P6$_{3}$/mmc Ru (10-10)/Pm-3m BaZrO$_{3}$ (100) junction by ML-r2SCAN+rVV10 (remark: this method failed a lab check) → work of separation 1.97 J/m²